Estimated by a model fitted to DFT

Fm-3m NaF(100) on I-42d AgGaS2(101) / ML-estimated r2SCAN+rVV10 / work of separation W_sep 0.27 J m⁻²
P6/mmm YB2(10-11) on Fm-3m LaMg3(111) / ML-estimated r2SCAN+rVV10 / work of separation W_sep 2.25 J m⁻²